Approximate values from a learned model:

ML-DFT (r2SCAN) run on In2ScN3 (indium scandium nitride) in Cmc21, no. 36, temperature: 300 K finished: lattice contribution to thermal conductivity in the isotopically pure limit = 40 W m⁻¹ K⁻¹
ML-r2SCAN+rVV10 with HSE06 band edges run on orthorhombic BaB2Se6(001) covered by face-centered cubic Al(111) (remark: this method failed a lab check) finished: Schottky barrier to the conduction band = 1.2 eV
ML-r2SCAN with HSE06's shift run on amorphous P58Sc20Ba12La10 oxide (remark: a learned potential made the glass; this method failed a lab check) finished: predicted band gap energy by the Tauc method = 6.6 eV
ML-HSE06 on a learned potential's paths run on Ba4SnO5 (barium tin oxide) in I4, no. 79, migration of the barium vacancy, ion charge: 2, path: the easiest finished: E_mig = 0.9 eV
ML-DFT (r2SCAN) run on B28.4Ta6.8Mg2.6O62.2 glass (remark: a learned potential made the glass) finished: static relative permittivity εr = 6.3
ML-DFT (r2SCAN) run on Sr4In3Sn in P4/mmm finished: enthalpy of formation = -0.6 eV atom⁻¹
ML-r2SCAN+rVV10 with HSE06 band edges run on tetragonal ThOS(001)/hexagonal CaAgP(10-10) interface finished: ΔEv (film relative to the substrate) = -2.3 eV
ML-DFT (r2SCAN) run on Ca-Rh-Ga compound Ca2RhGa6 in C2/m, no. 12 finished: bulk elastic modulus = 74 GPa
ML-DFT (r2SCAN) run on largely disordered Cu3La/Al2O3 interface, interfacial oxygen 4.5 nm⁻² (remark: a learned potential made the glass) finished: unrelaxed W_sep = 2.9 J/m^2
ML-DFT (r2SCAN) run on Mg2Ni6Si5 (magnesium nickel silicide) in Pm-3, no. 200 finished: bulk resistivity at room temperature = 31 μΩ·cm
ML-DFT (r2SCAN) run on Co3Sc/SiO2 interface (remark: a learned potential made the glass; this method failed a lab check) finished: effective work function of the metal on the dielectric = 3.6 eV
ML-hybrid DFT (HSE06) run on MgSnTeO6 (0001) in P-31c, no. 163, from the bulk band edges finished: ionization potential (IP) = 8.8 eV